Estimates, from a fitted model

# ML-estimated elastic modulus [GPa]; ML-estimated melting point [kelvins]
Si₀.₈₄Ti₁.₁₆O₄ 186 1646
Y₀.₉₄B₁.₀₆O₃ 237 1899
Ho2 Nb1 Nd1 O7 193 2280
Co1 Eu2 Si2 (space group C2/m) 94 1399
Al₀.₇₆₈B₀.₀₃₂Co₆.₃₂W₀.₈₈ 266 1534
B3 N2 Nb2 Zr3 (space group Fm-3m) 406 2813
Ni₀.₁Ti₂.₉Al₁.₁C₁.₈ 289 2348
Ti₀.₃₁Nb₀.₆₉C 501 3412